* TbLu3Ru4Si8 in Pm: ML-r²SCAN shear modulus 68 GPa
* CaBeO₂ in P4/mmm, Ca diffusion via vacancies, ion charge: 2, path: the easiest: ML-HSE06 on a learned potential's paths activation energy for migration 1.26 eV
* Mn₅S₇ in P1̄: ML-r²SCAN predicted electronic band gap 0.00 eV
* In₀.₅Ga₀.₅As₀.₉₃₇₅Sb₀.₀₆₂₅/ZnMgSe (Zn fraction 0.125) interface, strained to InP (001): ML-HSE06 + SOC (remark: this method failed a lab check) CBO (Zn₀.₁₂₅Mg₀.₈₇₅Se − In₀.₅Ga₀.₅As₀.₉₃₇₅Sb₀.₀₆₂₅) 0.96 eV